Estimates, from a fitted model

For each compound: ML-estimated electron affinity χ [electronvolts]; ML-estimated bulk modulus [GPa]
Ga0.97Al0.03P (F-43m), 3.81, 87
H5HfI3OS2, 3.36, 13.4
GdC5Sb2H15Cl4, 3.01, 13.2
Ca3Cs4S9Si2, 0.75, 25.4
ClF, 4.10, 7.7
Br3Eu, 5.03, 23.8
K2RbNd3Sb3P, 1.97, 31.1
CoGe2Se3, 4.28, 36.2
C0.85N0.15, 3.03, 88
Ag2CdGeSe4, 4.83, 49.5
Li1.97Sb2.03, 3.62, 28.8
Br3HgRb2, 2.43, 14.3
ZrBr2.73N0.5, 4.27, 18.5
trigonal CaCu2S4Sn (P31), 3.75, 58
CaGa2N6Si2Sr, 1.42, 148
Cs2H3Li, 0.84, 10.1
Cs2NaSb, 1.15, 14.1
F7K4La, -0.62, 33.3
Sn0.9956Te0.97O0.03, 4.23, 38.2
Ag2Al2Ba3S4Te3, 2.68, 42.8
Te0.27Se0.73, 4.60, 17.4
Hf0.0295Sn0.9529Te, 4.25, 37.7
Br3H5N2SSn, 3.77, 13.6
C6N6NaRb2Rh, 1.57, 18.9